{"compound": "ZrO2–Al2O3–TiO2 glass (83.6 mol% ZrO2, 5.8 mol% Al2O3, 10.6 mol% TiO2)", "method": "ML-r2SCAN with HSE06's shift", "remark": "a learned potential made the glass; this method failed a lab check", "estimated Tauc gap [eV]": 4.56}
{"compound": "Al0.67Lu0.33O1.11N0.26 glass", "method": "ML-r2SCAN with HSE06's shift", "remark": "a learned potential made the glass; this method failed a lab check", "estimated Tauc gap [eV]": 4.56}
{"compound": "Al2O3–ZnO–SiO2–La2O3 glass (36.2 mol% Al2O3, 31.9 mol% ZnO, 23.2 mol% SiO2, 8.7 mol% La2O3)", "method": "ML-r2SCAN with HSE06's shift", "remark": "a learned potential made the glass; this method failed a lab check", "estimated Tauc gap [eV]": 5.31}
{"compound": "Sb39Te8Se53 glass (at.%)", "method": "ML-r2SCAN with HSE06's shift", "remark": "a learned potential made the glass; this method failed a lab check", "estimated Tauc gap [eV]": 1.25}
{"compound": "amorphous Hf58Al24Si18 oxide", "method": "ML-r2SCAN with HSE06's shift", "remark": "a learned potential made the glass; this method failed a lab check", "estimated Tauc gap [eV]": 5.76}
{"compound": "Ga53Ge6Sb41 glass (at.%)", "method": "ML-r2SCAN with HSE06's shift", "remark": "a learned potential made the glass; this method failed a lab check", "estimated Tauc gap [eV]": 0.49}
{"compound": "amorphous La90Si10 oxide", "method": "ML-r2SCAN with HSE06's shift", "remark": "a learned potential made the glass; this method failed a lab check", "estimated Tauc gap [eV]": 5.06}
{"compound": "amorphous Ga22Si40Se33Te5", "method": "ML-r2SCAN with HSE06's shift", "remark": "a learned potential made the glass; this method failed a lab check", "estimated Tauc gap [eV]": 1.32}
{"compound": "amorphous Bi49Y39Ti12 oxide", "method": "ML-r2SCAN with HSE06's shift", "remark": "a learned potential made the glass; this method failed a lab check", "estimated Tauc gap [eV]": 3.45}
{"compound": "Si0.41Al0.34Hf0.25O1.38N0.3 glass", "method": "ML-r2SCAN with HSE06's shift", "remark": "a learned potential made the glass; this method failed a lab check", "estimated Tauc gap [eV]": 4.86}
{"compound": "W38Ge26Sb28Se8 glass (at.%)", "method": "ML-r2SCAN with HSE06's shift", "remark": "a learned potential made the glass; this method failed a lab check", "estimated Tauc gap [eV]": 1.59}
{"compound": "In65As20P15 glass (at.%)", "method": "ML-r2SCAN with HSE06's shift", "remark": "a learned potential made the glass; this method failed a lab check", "estimated Tauc gap [eV]": 0.56}